Formula; Symmetry; Case; Method; Remark; Result
a-(TiO2)0.52(TeO2)0.41(SiO2)0.07; -; -; ML-r2SCAN+rVV10; a learned potential made the glass; E_form -2.36 eV/atom
Be2Si2AsP3; C2; vanadium at the Be position, at the allowed chemical potentials that minimize its formation energy; ML-r2SCAN with HSE06 band edges; further charges may be stable; defect formation energy E^f for a mid-gap Fermi level 1.63 eV